Learned estimates of DFT results for possibly hypothetical materials.

When Ag(001) on Li3PO4(010) (lithiophosphate structure) is calculated with ML-r2SCAN+rVV10 with HSE06 band edges, the n-SBH is 4.3 eV.
When NiAl(110) on top of K-terminated KMgF₃(001) (cubic perovskite type) is calculated with ML-r2SCAN+rVV10 with HSE06 band edges, the n-SBH is 4.4 eV.
When Al(111) on top of NaCl(001) (rock salt type) is calculated with ML-r2SCAN+rVV10 with HSE06 band edges, the n-SBH is 2.8 eV.
We ran ML-r2SCAN+rVV10 with HSE06 band edges on Pd(001) on CaWO4(112) (scheelite structure) and found that its n-SBH is 1.9 eV.